Machine-learning estimates, not calculations

Within ML-HSE06 hybrid DFT, the Na–vacancy complex (Na_Ga–v_Ga) in cubic GaSb is found to have an E_b ((Na_Ga–v_Ga)^- formed from Na_Ga^0 + v_Ga^-, positive = bound) of 0.96 eV.